{"compound": "AlCoMg14O16", "space_group": "Pmmm, No. 47", "method": "ML-r2SCAN+U", "CBM effective mass [m_e]": 0.51}
{"compound": "RbNbTl2Se2S2", "space_group": "Fmm2", "method": "ML-r2SCAN+rVV10", "CBM effective mass [m_e]": 1.31}
{"compound": "Be3MgRbSb3", "space_group": "Pmm2, No. 25", "method": "ML-r2SCAN+rVV10", "CBM effective mass [m_e]": 0.41}
{"compound": "KCsGe3PH13", "space_group": "P3m1, No. 156", "method": "ML-r2SCAN+rVV10", "CBM effective mass [m_e]": 0.62}
{"compound": "HSe8BrN2F5", "space_group": "P-1, No. 2", "method": "ML-r2SCAN+rVV10", "CBM effective mass [m_e]": 2.72}
{"compound": "C21H16NOP", "space_group": "P-1, No. 2", "method": "ML-r2SCAN+rVV10", "CBM effective mass [m_e]": 7.0}
{"compound": "Zn3Mn21Po16Ge4", "space_group": "P4/nnc, No. 126", "method": "ML-r2SCAN+rVV10", "CBM effective mass [m_e]": 0.69}
{"compound": "ZnFe3As4O14", "space_group": "P2_1/c, No. 14", "method": "ML-r2SCAN+U", "CBM effective mass [m_e]": 0.42}
{"compound": "MgY2O2Se2", "space_group": "P-4m2, No. 115", "method": "ML-r2SCAN meta-GGA", "CBM effective mass [m_e]": 0.66}
{"compound": "BaPd2F8", "space_group": "C2/m", "method": "ML-HSE06 with spin-orbit coupling where it matters, over all directions", "CBM effective mass [m_e]": 2.43}
{"compound": "Tm2S3", "space_group": "R-3c", "method": "ML-r2SCAN meta-GGA", "CBM effective mass [m_e]": 1.01}
{"compound": "Zn3Hf3Ca2SrSe12", "space_group": "Pna2_1, No. 33", "method": "ML-r2SCAN meta-GGA", "CBM effective mass [m_e]": 0.81}
{"compound": "CuBeAlS3", "space_group": "C2221", "method": "ML-r2SCAN, without spin-orbit coupling, over all directions", "CBM effective mass [m_e]": 0.55}
{"compound": "HgBiLiF6", "space_group": "P-31c, No. 163", "method": "ML-r2SCAN meta-GGA", "CBM effective mass [m_e]": 0.91}
{"compound": "In8CdMgCa2S16", "space_group": "R3m, No. 160", "method": "ML-r2SCAN meta-GGA", "CBM effective mass [m_e]": 0.191}
{"compound": "HfFr2ICl5", "space_group": "I4mm, No. 107", "method": "ML-r2SCAN+rVV10", "CBM effective mass [m_e]": 2.19}
{"compound": "GaAgSiTe4", "space_group": "Pm, No. 6", "method": "ML-r2SCAN+rVV10", "CBM effective mass [m_e]": 0.34}
{"compound": "C8H5BF3IO4", "space_group": "P-1, No. 2", "method": "ML-r2SCAN+rVV10", "CBM effective mass [m_e]": 6.1}
{"compound": "Al4Bi2BaO10", "space_group": "P2_1/c, No. 14", "method": "ML-r2SCAN meta-GGA", "CBM effective mass [m_e]": 1.23}
{"compound": "ordered SrSe0.75S0.25", "space_group": "P2/c, No. 13", "method": "ML-r2SCAN+rVV10", "CBM effective mass [m_e]": 0.40}
{"compound": "BeMgSe2", "space_group": "Pna2_1, No. 33", "method": "ML-r2SCAN meta-GGA", "CBM effective mass [m_e]": 0.33}
{"compound": "VPbLiO4", "space_group": "P2_1/m, No. 11", "method": "ML-r2SCAN+rVV10", "CBM effective mass [m_e]": 2.68}
{"compound": "AgHf4P6O24", "space_group": "P-1, No. 2", "method": "ML-r2SCAN meta-GGA", "CBM effective mass [m_e]": 7.0}
{"compound": "TiAl2O5", "space_group": "C2/c, No. 15", "method": "ML-r2SCAN meta-GGA", "CBM effective mass [m_e]": 2.36}
{"compound": "Mg2ZnO3", "space_group": "C2/m", "method": "ML-r2SCAN, without spin-orbit coupling, over all directions", "CBM effective mass [m_e]": 0.33}
{"compound": "Fe2GeH12C15N2", "space_group": "P-1", "method": "ML-r2SCAN+rVV10", "CBM effective mass [m_e]": 8.7}
{"compound": "BeCd3Se4", "space_group": "I-42m, No. 121", "method": "ML-r2SCAN+rVV10, without spin-orbit coupling, over all directions", "CBM effective mass [m_e]": 0.145}
{"compound": "C18B20O8P2Ba", "space_group": "C2, No. 5", "method": "ML-r2SCAN+rVV10", "CBM effective mass [m_e]": 1.26}
{"compound": "Tl2GeS3", "space_group": "Cc, No. 9", "method": "ML-r2SCAN meta-GGA", "CBM effective mass [m_e]": 0.71}
{"compound": "Al2CuAgTe4", "space_group": "I-42m, No. 121", "method": "ML-r2SCAN+rVV10", "CBM effective mass [m_e]": 0.173}
{"compound": "GaAlCrF6", "space_group": "C2", "method": "ML-r2SCAN+U", "CBM effective mass [m_e]": 11.6}
{"compound": "Ga5As2PS3", "space_group": "Pmm2", "method": "ML-r2SCAN meta-GGA", "CBM effective mass [m_e]": 0.183}